Surrogate-model predictions

cubic Nb₃Al₂C(110) on a B2 TbZn(110) substrate
functional: ML-estimated r2SCAN+rVV10
work of interfacial separation: 3.13 J/m2

rhombohedral RbDyO₂(101̄4) on a cubic TiPtGe(110) substrate
functional: ML-estimated r2SCAN+rVV10
work of interfacial separation: 1.51 J/m2

orthorhombic BaZnOS(010) on a sulvanite-type Cu₃TaTe₄(100) substrate
functional: ML-estimated r2SCAN+rVV10
work of interfacial separation: 0.49 J/m2

rhombohedral Bi₂Te₃(0001) on an orthorhombic GeSe(100) substrate
functional: ML-estimated r2SCAN+rVV10
work of interfacial separation: 0.31 J/m2

monoclinic ZnAs₂(100) on a cubic AlAs(100) substrate
functional: ML-estimated r2SCAN+rVV10
work of interfacial separation: 1.06 J/m2

Fm-3m Ac(110) on P63/mmc Be(0001)
functional: ML-estimated r2SCAN+rVV10
work of interfacial separation: 2.05 J/m2

rhombohedral Fe₂O₃(101̄1) on an orthorhombic ThS₂(011) substrate
functional: ML-estimated r2SCAN+rVV10
work of interfacial separation: 1.37 J/m2

3C-Ag(111) on a tetragonal Zr₃Te(101) substrate
functional: ML-estimated r2SCAN+rVV10
work of interfacial separation: 1.91 J/m2

Fddd TiSi2(001) on P63/mmc Mg(10-10)
functional: ML-estimated r2SCAN+rVV10
work of interfacial separation: 1.69 J/m2

Mn5Si3-type Y₅Si₃(0001) on a rhombohedral ZnGeO₃(0001) substrate
functional: ML-estimated r2SCAN+rVV10
remark: this method failed a lab check: work of separation
work of interfacial separation: 2.73 J/m2

hexagonal LiPd(101̄1) on a cubic Tl₂PtCl₆(110) substrate
functional: ML-estimated r2SCAN+rVV10
remark: this method failed a lab check: work of separation
work of interfacial separation: 1.88 J/m2

Immm LiC(101) on Pmn21 Cu2MgSiSe4(010)
functional: ML-estimated r2SCAN+rVV10
work of interfacial separation: 0.34 J/m2

Pm-3m Pd3Sn(110) on R-3m CuAlO2(01-12)
functional: ML-estimated r2SCAN+rVV10
remark: this method failed a lab check: work of separation
work of interfacial separation: 1.33 J/m2

CrB-type NiB(111) on a face-centered cubic Rh(110) substrate
functional: ML-estimated r2SCAN+rVV10
work of interfacial separation: 4.27 J/m2

tetragonal HgI₂(001) on a monoclinic Sc₂Si₂O₇(010) substrate
functional: ML-estimated r2SCAN+rVV10
work of interfacial separation: 0.36 J/m2

hexagonal YCu₅(0001) on an orthorhombic Cu₂SnTe₃(010) substrate
functional: ML-estimated r2SCAN+rVV10
work of interfacial separation: 1.63 J/m2